Surrogate-model predictions:

1. Sc3Ni4Pt2Au3 in I4/mmm: ML-DFT (r2SCAN) formation energy -0.64 eV per atom